A fitted model's guesses for materials that may not exist

Crystal	Symmetry	Case	Method	Remark	Result
tetragonal NaGaO₂ (sodium gallium oxide)	I4̄2d	-	ML-r2SCAN	without LO-TO splitting	maximum zone-center phonon frequency (no LO-TO splitting) 697 cm^-1
orthorhombic Sr₆GdCr₄P₂ (strontium gadolinium chromium phosphide)	Pmm2	(010) face	ML-r2SCAN	-	work function 2.61 eV
monoclinic Cu₆SiGeO₁₀	C2	-	ML-r2SCAN	-	hole effective mass m_h* 6.4 m0
tetragonal FeHfCuGe₂ (iron hafnium copper germanide)	P4/mmm	-	ML-r2SCAN	-	heat of formation -0.17 eV per atom
Fe8Ga7BTe8O48	P3	-	ML-HSE06	-	estimated E_gap 3.33 eV
HfZrAs	I4/mmm	(001) surface	an ML model of the study of adsorption in HSE06+D4 (starting from r²SCAN's structures)	-	NH adsorption energy (HSE06+D4) -0.97 eV
monoclinic TlSO₄F	C2/c	-	ML-r²SCAN+rVV10	-	hole effective mass m_h* 3.4 m0
W(110) on B-ended ZrB2(0001) (aluminium diboride structure)	-	-	ML-r²SCAN+rVV10	this method failed a lab check	ideal work of separation 6.28 J/m2
Zr4BN	P-4m2	-	ML-r2SCAN	-	free-carrier plasma frequency 2.82 eV
Cu4Au5In	P4/mmm	-	ML-r2SCAN	-	free-carrier plasma frequency 7.69 eV
Ta₃N₅(110) covered by ZnTe(100)	-	-	ML-r²SCAN+rVV10 with HSE06 band edges	-	valence band step from the substrate to the film 1.61 eV
tetragonal Zn₂Si₇P₂O	P4̄m2	-	ML-HSE06	-	heat of formation -0.37 eV per atom
monoclinic BaZn₂Se₃ (barium zinc selenide)	C2/m	-	ML-HSE06	-	estimated E_gap 2.35 eV
Ir₃Si₄(100) on top of tetragonal PbTiO₃(100)	-	-	ML-r²SCAN+rVV10 with HSE06 band edges	this method failed a lab check	n-type barrier height 0.29 eV
GaK3Cu2Si2	Pm	-	ML-r2SCAN	-	average electron effective mass 0.51 m0
rhombohedral Mg₂Al₃CrS₈ (magnesium aluminum chromium sulfide)	R3̄m	-	ML-r2SCAN	-	hole effective mass m_h* 2.19 m0